1. monoclinic Co16PdRh47 in No. 8: ML-r2SCAN meta-GGA cohesive energy 5.26 eV/atom
2. triclinic AlCoGe in No. 2: ML-r2SCAN meta-GGA cohesive energy 4.25 eV/atom
3. Sr6Gd2Si3O18 in Cc: ML-r2SCAN meta-GGA cohesive energy 5.95 eV/atom
4. tetragonal HfIr6NiSr4 in No. 129: ML-r2SCAN meta-GGA cohesive energy 5.41 eV/atom
5. Zr2CuBi4 in P-4m2: ML-r2SCAN meta-GGA cohesive energy 3.73 eV/atom
6. monoclinic AlLa6NbO13 in No. 3: ML-r2SCAN meta-GGA cohesive energy 6.96 eV/atom
7. NiPd5Au10 in C2/m: ML-r2SCAN meta-GGA cohesive energy 3.78 eV/atom
8. monoclinic GdLi2NO3Ti in No. 8: ML-r2SCAN meta-GGA cohesive energy 5.82 eV/atom
9. orthorhombic KMgNaS4Ti in No. 40: ML-r2SCAN meta-GGA cohesive energy 4.04 eV/atom
10. Co2NbO6 in P-1: ML-r2SCAN+rVV10 cohesive energy 5.64 eV/atom
11. monoclinic Ir2Ni4Ru2Sc7Se10 in No. 11: ML-r2SCAN meta-GGA cohesive energy 5.12 eV/atom
12. monoclinic Ba2O4S2 in No. 12: ML-r2SCAN+rVV10 cohesive energy 5.03 eV/atom